Machine-learning estimates for materials that may not exist.

[ML-HSE06 on a learned potential's paths] Ba₄PbS₅ (I4, No. 79), Ba vacancy (V_Ba) diffusion, ion charge: 2, path: the easiest: diffusion energy barrier = 1.33 eV
[ML-HSE06 on a learned potential's paths] CdGa₂Te₄ (I4̄, No. 82), Cd vacancy (V_Cd) diffusion, ion charge: 2, path: the easiest: diffusion energy barrier = 1.09 eV
[ML-HSE06 on a learned potential's paths] TeI₃Br (Pmn2₁, No. 31), Br hopping between interstitial positions, ion charge: 1, path: the easiest: diffusion energy barrier = 0.43 eV
[ML-r2SCAN on a learned potential's paths] Fe₆CoSi₃Ru₂ (Immm, No. 71), Si vacancy (V_Si) diffusion, path: the easiest: diffusion energy barrier = 1.33 eV